Q: What does ML-r2SCAN meta-GGA give for Ga5NbCo6 intermetallic (Immm)?
A: The bulk modulus is 181 GPa.

Q: What does ML-r2SCAN meta-GGA give for a dilute Ga solute in Cu (Fm-3m)?
A: The heat of solution from its element is -0.45 eV.

Task: estimate the ML-r2SCAN meta-GGA result for BaAu2Zn intermetallic (P-6).
Answer: predicted band gap 0.00 eV

Task: estimate the ML-r2SCAN meta-GGA result for amorphous As48Sc38Al14 oxynitride with 17% N (remark: a learned potential made the glass).
Answer: formation energy -2.45 eV/atom